Surrogate-model predictions

At the ML-HSE06 level, a Cl atom occupying an O site paired with substitutional Sn on the Zr sublattice in monoclinic ZrO2 (remark: shallow levels aren't counted) shows a +1/-1 ionization level above the VBM of 4.03 eV.

According to ML-HSE06, the 1NN complex of a single F interstitial with one I atom in place of a host Si atom in 4H-SiC (space group P63mc) has a complex binding energy for total charge -2 of 0.37 eV.